# A fitted model's guesses for materials that may not exist

- triclinic Sc2Cr3O12 in P-1, triclinic: ML-r2SCAN+rVV10 shifted to the HSE06 gap static electronic birefringence 0.05
- monoclinic MgTa3O7N in Cm, monoclinic: ML-r2SCAN shifted to the HSE06 gap static electronic birefringence 0.12
- monoclinic (FH4)2Ge6O8F6 in C2/m, monoclinic: ML-r2SCAN+rVV10 shifted to the HSE06 gap static electronic birefringence 0.07
- orthorhombic (SF3)(BF4) in Pnma, orthorhombic: ML-r2SCAN+rVV10 shifted to the HSE06 gap static electronic birefringence 0.06
- orthorhombic Sr2CaWN4 in Fddd, orthorhombic: ML-r2SCAN shifted to the HSE06 gap static electronic birefringence 0.05
- triclinic Rb2Sc2(Te4O10)(TeO3)2 in P-1, triclinic: ML-r2SCAN shifted to the HSE06 gap static electronic birefringence 0.13
- tetragonal NaPuMo2O8 in I-4, tetragonal: ML-r2SCAN shifted to the HSE06 gap static electronic birefringence 0.07
- monoclinic Cs4MgCdCuBr9 in Pc, monoclinic: ML-r2SCAN+rVV10 shifted to the HSE06 gap static electronic birefringence 0.020